Q: What does an ML model of a learned potential give for non-crystalline Si–Sc–O–N (28.8 at.% Si, 7.6 at.% Sc, 52.8 at.% O and 10.8 at.% N)?
A: The density is 2.63 g cm⁻³.

Q: What does an ML model of a learned potential give for non-crystalline Si–Y–O–N (25.3 at.% Si, 13.1 at.% Y, 44.4 at.% O and 17.3 at.% N)?
A: The density is 3.58 g cm⁻³.

Task: estimate the ML model of a learned potential result for amorphous La40Si33Ta27 oxynitride with 32% N.
Answer: density 5.95 g cm⁻³

Q: What does an ML model of a learned potential give for non-crystalline GeSiS (atomic ratio Ge:Si:S = 27:40:33)?
A: The density is 3.10 g cm⁻³.

Q: What does an ML model of a learned potential give for amorphous Al82As18 oxide?
A: The density is 3.19 g cm⁻³.

Task: estimate the ML model of a learned potential result for non-crystalline GaSbTeSe (atomic ratio Ga:Sb:Te:Se = 12:12:70:6).
Answer: density 5.68 g cm⁻³

Task: estimate the ML model of a learned potential result for amorphous La42Si31Sc27 oxynitride with 30% N.
Answer: density 4.80 g cm⁻³

Q: What does an ML model of a learned potential give for non-crystalline Ta–Si–La–O (15.4 at.% Ta, 8.7 at.% Si, 8 at.% La and 67.9 at.% O)?
A: The density is 5.88 g cm⁻³.